At the ML-DFT (r2SCAN) level, the (150) surface plane of Ca1 O4 Se1 (#64) (from the bulk band edges) shows an E_vac − E_VBM of 8.20 eV. At the ML-DFT (r2SCAN) level, B1 Ca4 Cr1 Mo1 Rh2 (#51) shows a plasma energy of 2.53 eV. At the ML model of a dielectric-dependent hybrid+SOC level, KNbO3/Sr0.5Ca0.5Sn0.25Ti0.75O3 on a (001) SrTiO3 substrate (remark: this method failed a lab check) shows a valence band offset of KNbO3 with respect to Sr0.5Ca0.5Sn0.25Ti0.75O3 of 0.07 eV. According to ML-DFT (r2SCAN), the (11-20) surface plane of C1 Ca1 N2 (#167) has an E_vac − E_VBM of 4.73 eV. According to an ML model of the study of adsorption in HSE06 (starting from r2SCAN's structures), the (01-12) surface plane of Lu2 Po3 (#167) has a DFT-HSE06 adsorption energy of atomic hydrogen of 0.88 eV. According to ML-DFT (r2SCAN), thorium nickel phosphide (ThNi2P2) (#129) has a plasma energy of 3.18 eV. At the ML-DFT (r2SCAN) level, C2 Ca1 O6 Sn1 (#7) (at T = 300 K) shows a κL (isotopically pure) of 1.15 W m-1 K-1. At the ML-DFT (r2SCAN) level, a neutral Rb monovacancy (V_Rb) in B3 O6 Rb1 Sr1 (#20) (Rb-rich growth conditions) shows a defect formation energy of 5.43 eV.